Estimated by a model fitted to DFT

Mo2N (001) on top of ScAl3 (110) was studied in ML-predicted r2SCAN+rVV10, where its interface separation energy equals 3.19 J m⁻². ThO2 (111) with a Pd (001) overlayer was studied in ML-predicted r2SCAN+rVV10 (remark: this method failed a lab check: a work of adhesion's change between two substrates), where its work of interfacial separation per unit area equals 1.37 J m⁻². Ru (0001) on top of Pd2B (010) was studied in ML-predicted r2SCAN+rVV10, where its interface separation energy equals 3.63 J m⁻². LaMg3 (110) on top of Sc3InN (100) was studied in ML-predicted r2SCAN+rVV10, where its interface separation energy equals 1.84 J m⁻². Within ML-predicted r2SCAN+rVV10, P3121 BaZnO2(01-12) on Pnma SrZrO3(010) is found to have an interface separation energy of 1.85 J m⁻². Within ML-predicted r2SCAN+rVV10, Pm-3n Nb3Pt(100) on I4/mcm Zr2Ni(101) is found to have an interface separation energy of 4.24 J m⁻². Within ML-predicted r2SCAN+rVV10, PtSi (100) on top of β-MoTe2 (001) is found to have an interface separation energy of 0.84 J m⁻². Within ML-predicted r2SCAN+rVV10, BaPd (010) on top of PrBr3 (11-20) (remark: this method failed a lab check: work of separation) is found to have an interface separation energy of 0.48 J m⁻². ErAs (100) on top of Nb3B4 (001) was studied in ML-predicted r2SCAN+rVV10, where its interface separation energy equals 2.45 J m⁻². BaNbO3 (110) on top of ZnSnP2 (101) was studied in ML-predicted r2SCAN+rVV10 (remark: this method failed a lab check: work of separation), where its interface separation energy equals 1.21 J m⁻². Y(0001) on Li-ended LiAlO2(101) (γ-LiAlO2 structure) was studied in ML-predicted r2SCAN+rVV10 (remark: this method failed a lab check: a work of adhesion's change between two substrates), where its work of interfacial separation per unit area equals 1 J m⁻². Within ML-predicted r2SCAN+rVV10, P63/mmc ZrNi3(10-10) on Pnma NaMgF3(010) (remark: this method failed a lab check: work of separation) is found to have an interface separation energy of 1.15 J m⁻².